Note: every value here is a machine-learned estimate of the named method's result; none was calculated or measured. Some random noise has been added.

This section concerns substitutional Zn on the Si site at an interface site in the Ta2Ni/Si(001) stack (remark: an idealized interface), whose segregation energy per atom (most stable interface position minus a position inside the semiconductor) in ML-predicted r2SCAN is about -1.8 eV.
Question: For a defect pair in anatase TiO2 with a single Ti interstitial next to the Bi-on-O substitution, what is the association energy (energy released on pairing, with all species neutral) in ML-predicted HSE06? Answer: about 1.7 eV.
At the ML-predicted r2SCAN+rVV10 level, the relaxed interfacial work of separation for Cu(111) in contact with LaGaO3(100) (orthorhombic perovskite structure) across an interface containing 4.7 Mg atoms per square nanometre (remark: this method failed a lab check: a work of adhesion's change between two substrates) is 1.30 J/m2.
If you need the dopant segregation energy (positive if the dopant prefers the semiconductor interior to every interface site) for a single Sb atom replacing Ge at the interface that Ge(111) forms with Sr (remark: an idealized interface), ML-predicted r2SCAN gives -1.5 eV.
Q: What is the ML-predicted HSE06 association energy (energy released on pairing, with all species neutral) for the Ag-on-Ge substitution and the Ba-on-Si substitution side by side in SiGe, ordered as zinc blende (the real alloy is random)? A: 1.9 eV.
The entry for an interface holding 11.2 H atoms per square nanometre between Ni(001) and β-NaFeO2-type LiGaO2(010) (remark: not checked against measurements) records the ML-predicted r2SCAN relaxed film-substrate work of separation as 1.10 J/m2.
Using ML-predicted HSE06, we find that the defect binding energy (pair and separate parts all uncharged, positive means bound) for the nearest-neighbour configuration of Sb occupying one O site and Si occupying one O site in rutile TiO2 is -1.1 eV.
Evaluating the work of adhesion (energy per area to part the interface into relaxed surfaces, leaving the impurity where the energy is lower) for Ag(001) on HfGeO4(001) (scheelite structure) with a sheet density of 1.4e15 C atoms per cm² between them (remark: not checked against measurements) with ML-predicted r2SCAN gives about 0.0 J/m2.
For the capture energy (drop in energy on adding one neutral interstitial to the neutral cluster) for interstitial Co held at a complex of one vacancy and one Bi on adjoining lattice sites in Si, the ML-predicted HSE06 value is about 3.7 eV.
We report the ML-predicted HSE06 complex binding energy (sum of the two neutral formation energies minus that of the neutral pair) for an extra Ni atom between lattice sites next to the Na interstitial in BN (P63/mmc) as 1.54 eV.
Evaluating the binding energy (neutral pair relative to its separate neutral parts, positive if bound) for a complex of one Cl atom in an interstitial position and the N_i defect at nearest-neighbour separation in BN (F-43m) with ML-predicted HSE06 gives 2.64 eV.
The ML-predicted r2SCAN functional places the interfacial work of separation (both surfaces relaxed, impurity retained by the one that binds it more strongly) for the Sb(0001)/bixbyite-type Sc2O3(110) junction incorporating 5.9 Al atoms per square nanometre (remark: not checked against measurements) at about 0.98 J/m².
Result for Li(110) bonded to Mo2C(111) (ζ-Fe2N structure) with Cl at 0.92 monolayer coverage in between (remark: this method has passed no lab check, and failed one on pairs that react), ML-predicted r2SCAN+rVV10 level, work of separation (relaxed separated slabs minus the joined interface, per unit area, with the impurity on its preferred side): 1.0 J/m².
If you need the energy of segregation (dopant at the optimal interface site minus dopant in the semiconductor) for Mn at an interstitial site at an interface site in the Ti (hcp)/Si(110) stack (remark: an idealized interface), ML-predicted r2SCAN gives -3.1 eV.
Next is the V_Se defect with the Mn-on-W substitution as its nearest neighbour in monolayer WSe2, where ML-predicted HSE06 puts the neutral complex binding energy at 1.21 eV.
According to ML-predicted r2SCAN+rVV10, the work of separation (relaxed, with the impurity staying on whichever surface gives the lower energy) for the Fe(110)/rock salt-type CaO(001) stack with Al at 8.8 atoms per nm² between the layers (remark: this method failed a lab check: a work of adhesion's change between two substrates) equals 1.1 J/m².
Going by ML-predicted HSE06, the interstitial detachment energy (cost of moving the added interstitial far from the cluster, all species neutral) for the defect in Ge made by adding one Li atom in an interstitial position to the dopant-decorated vacancy SiV should be about 1.8 eV.
Estimated overall cluster binding energy (all species neutral, positive when more stable than the fully separated parts) for a single MgSb3V defect in Si (Fd-3m) (ML-predicted HSE06): 7.0 eV.
